Machine-learning estimates, not calculations

Q: What does ML-estimated r²SCAN+rVV10 give for ZrGeTe$_4$(010) (Cmc2$_1$) grown on GdScO$_3$(100) (Pnma)?
A: The ideal work of separation (W$_{sep}$) is 0.33 J m⁻².

Q: What does ML-estimated r²SCAN+rVV10 give for TbAs(100) (Fm-3m) grown on AgAlO$_2$(10-10) (P6$_3$/mmc) (remark: this method failed a lab check: work of separation)?
A: The ideal work of separation (W$_{sep}$) is 0.97 J m⁻².